Surrogate-model predictions

At the ML-HSE level, Mo on Hf's site next to Zr on Hf's site in HfO2 (Pca21) (remark: shallow levels aren't counted) shows a charge-state transition level (0/1−) under the CBM of 1.55 eV.